Approximate values from a learned model for real and hypothetical materials:

| Formula | Space group | System | Functional | Remark | Result |
|---|---|---|---|---|---|
| Mo₂CuAu₃Ga₂ | Fmmm | (111) slab | ML-r2SCAN | - | E_surf 1.33 J/m² |
| Zr₃Co₂Re₄Ge₃B₆ | C2/m | - | ML-PBEsol | - | predicted bandgap 0.00 eV |
| MgCd₇Se₈ | F4̄3m | Mg vacancy (V_Mg) | ML-HSE06 | further charges may be stable | ε(0/1-) − Ev 0.77 eV |
| Ag₇Te₂Br₃ | Cmc2₁ | (110) slab | ML-r2SCAN | - | ionization potential 5.69 eV |